# Learned estimates of DFT results for possibly hypothetical materials

Compound	Symmetry	Case	Method	Remark	Result
VBa₂RbO₅	I4/mcm, tetragonal	-	ML-GGA-PBEsol	-	energy of formation -2.59 eV per atom
amorphous hafnium tellurium oxynitride (Hf₀.₉₁Te₀.₀₉O₁.₀₂₁N₀.₆₅₃)	-	-	ML-r2SCAN+rVV10	a learned potential made the glass	formation energy -2.77 eV/atom
Cd₂Ge₂AsP₃	C2, monoclinic	Sb substituting for As	ML-HSE06 hybrid DFT	further charges may be stable	transition level above valence band (0/-1) 1.60 eV
ordered Zr₀.₈Hf₀.₂N	I4/m, tetragonal	-	ML-r2SCAN meta-GGA	-	shear modulus 159 GPa
trigonal TiS₂(0001) grown on chalcopyrite AgAlTe₂(101)	-	-	ML-r2SCAN+rVV10	this method failed a lab check	work of separation 0.29 J/m²
HgCsN	P1̄, triclinic	-	ML-r2SCAN+rVV10	-	predicted band gap 0.10 eV
AlSb₀.₄₃₇₅As₀.₅₆₂₅/InP₀.₇₅As₀.₂₅ heterojunction, strained to In₀.₁₈₇₅Ga₀.₈₁₂₅As (110)	-	-	ML-HSE06+SOC	this method failed a lab check	electron barrier from the first layer into the second -0.29 eV
Ca₃B₂S₆	C2/c, monoclinic	(111̄)-oriented surface	ML-r2SCAN+rVV10	-	surface energy 0.52 J/m²